Wherever a method is named below, the value is a machine-learned estimate of what it would give, not a calculation or measurement. Some random noise has been added.

With ML-predicted r2SCAN, the segregation energy (negative when the best interface site is more stable than a site inside the semiconductor) for Be on the Si sublattice at the interface between ZrSi2 (C49) and Si(110) (remark: an idealized interface) is about -1.3 eV.
With the ML-predicted r2SCAN functional, the segregation energy (energy change on moving the dopant from inside the semiconductor to its most stable interface site) for an interface between Cu (fcc) and Si(111) containing one Ga atom in place of a host Si atom (remark: an idealized interface) works out to -0.8 eV.
The ML-predicted r2SCAN number for the energy of segregation (dopant at the optimal interface site minus dopant in the semiconductor) of an interstitial Ta atom at the interface that Si(001) forms with Ba (bcc) (remark: an idealized interface) is -0.6 eV.
We consider substitutional Sb on the Si site placed at the Pd-on-SiGe(001) interface (remark: an idealized interface), for which the ML-predicted r2SCAN segregation energy per atom (most stable interface position minus a position inside the semiconductor) is -1.49 eV.
The table lists the ML-predicted r2SCAN segregation energy (best interface site versus semiconductor bulk, negative values favour pile-up) for a single S interstitial at the buried interface of Rh (fcc)-covered Si(111) (remark: an idealized interface) as -2.15 eV.
Question: For Al substituting for Si at the plane of contact between Pt2Si and Si(110) (remark: an idealized interface), what is the interfacial dopant segregation energy in ML-predicted r2SCAN? Answer: -1.86 eV.
With exchange and correlation described by ML-predicted r2SCAN, the segregation energy (final minus initial energy as the dopant leaves the semiconductor interior for the best interface site) for Nb at an interstitial site at the Si(110) face beneath a layer of VSi2 (remark: an idealized interface) is -2.9 eV.
